Estimates for ideal, clean interfaces

| Compound | Method | Remark | Work of separation [J/m²] |
|---|---|---|---|
| Os(0001) on CaWO4(001) (scheelite structure) | estimated r²SCAN+rVV10 | this method failed a lab check: a work of adhesion's change between two substrates | 0.87 |
| orthorhombic ZrGe(001) on a trigonal AgScSe2(0001) substrate | estimated r²SCAN+rVV10 | this method failed a lab check: work of separation | 1.76 |
| tetragonal MnGa(001) on a tetragonal ZrS(001) substrate | estimated r²SCAN+rVV10 | - | 1.76 |
| orthorhombic Pd2B(110) on a cubic Ac(111) substrate | estimated r²SCAN+rVV10 | - | 2.9 |